Learned estimates of DFT results (not simulated directly).

Crystal; Symmetry; Method; Remark; Minimum lattice thermal conductivity [W/(m K)]
Ti3RbTe5; P6/mmm; ML-r2SCAN+rVV10; probably metallic, and in good metals electrons carry most of the heat; 0.399
InAu2Al3; Cmmm; ML-r2SCAN; probably metallic, and in good metals electrons carry most of the heat; 0.611
W8Zn7Ta; Fmmm; ML-r2SCAN; probably metallic, and in good metals electrons carry most of the heat; 0.91
PtV2Ru; Ama2; ML-r2SCAN; probably metallic, and in good metals electrons carry most of the heat; 1.14
Cu4MgSc2Ga; I-4m2; ML-r2SCAN; probably metallic, and in good metals electrons carry most of the heat; 0.97
ZnAu2K2; I4/mmm; ML-r2SCAN; probably metallic, and in good metals electrons carry most of the heat; 0.307
W2MoZr18O3; Pmmm; ML-r2SCAN; probably metallic, and in good metals electrons carry most of the heat; 0.804
TiZr2Ra3O9; P222_1; ML-r2SCAN; -; 1.20
Ga2CrNb6Ta3Sb; I4/mmm; ML-r2SCAN; probably metallic, and in good metals electrons carry most of the heat; 0.84
MgAgAl2; Amm2; ML-r2SCAN; probably metallic, and in good metals electrons carry most of the heat; 0.86
RhFeGaO4; P2_1; ML-r2SCAN+U; -; 1.53
IrCo2Ti3; P2_1/c; ML-r2SCAN; probably metallic, and in good metals electrons carry most of the heat; 1.14